Machine-learning estimates, not calculations

crystal & space group & case & method & remark & result \\
\hline
zinc-blende AlAs & - & complex of Cl in place of one As atom and Si replacing an As atom & surrogate HSE06 & - & neutral binding energy 1.89 eV \\
θ-Al2O3 & - & Ag in interstitial configuration, q = +2 & surrogate r2SCAN & - & migration barrier 0.55 eV \\
β-Ga2O3 & C2/m & complex of a lithium interstitial and an oxygen atom at an interstitial site & ML-predicted HSE06 & - & binding energy (positive if they attract) (Fermi level at the conduction band's bottom) 1.68 eV \\
bixbyite In2O3 & Ia-3 & Y occupying one In site and Mo substituting for In side by side & ML-estimated HSE06 & shallow levels aren't counted & ε(+3/+2) referenced to the valence band edge 1.63 eV \\